Estimated by a model fitted to DFT

Formula & Case & Method & Eb for Be_Hf²⁻ + W_Hf⁺ ⇌ (Be_Hf-W_Hf)⁻ (energy cost of separating the pair) [eV] \\
\hline
m-hafnium(IV) oxide & Be_Hf–W_Hf center & surrogate HSE06 hybrid DFT & 0.8 \\